## film of tetragonal Bi2O2Se(112) on rock-salt LiI(100), coincidence cell 2
ML-r2SCAN+rVV10 with HSE06 band edges results
ΔE_v (Bi2O2Se relative to LiI): 0.14 eV

## a-Ge0.28Si0.08Te0.2Se0.44
ML-r2SCAN+D3 results
remark: a learned potential made the glass
estimated bandgap energy with band tails omitted: 1.36 eV

## Co12Sn2GeO21 [P-1]
ML-DFT (r2SCAN) results
remark: without LO-TO splitting
highest-frequency Γ mode without LO–TO splitting: 695 cm-1

## a-Si0.56Al0.44O1.78
ML-DFT (r2SCAN) results
remark: a learned potential made the glass
formation energy per atom: -2.98 eV atom⁻¹

## Mg3Ti–a-HfO2 interface
ML-DFT (r2SCAN) results
remark: a learned potential made the glass; this method failed a lab check
effective work function: 3.30 eV

## amorphous SiO2/HfO2 with a mixed-oxide dipole layer (50% Ac, 50% Na)
ML-DFT (r2SCAN) results
remark: a learned potential made the glass; this method failed a lab check; the HfO2 is largely crystalline
ΔVt: -1.179 V

## V4GaTe4As2Se9(111) [C2/c]
ML-r2SCAN+rVV10 results
valence band maximum below the vacuum level: 5.00 eV

## NaAlS2(112) [I-42d]
ML-DFT (r2SCAN) results
valence band maximum below the vacuum level: 5.74 eV